Calculated results with some random noise added

HfO2 (space group Pca21), N on O's site / approximate HSE06 hybrid DFT / transition level above valence band (+2/+1) 1.8 eV
4H-SiC (space group P6₃mc), complex formed by a vanadium dopant on a silicon site and a boron dopant on a carbon site / approximate HSE06 hybrid DFT (remark: at or just beyond a band edge in HSE06) / transition level above valence band (+1/0) -0.06 eV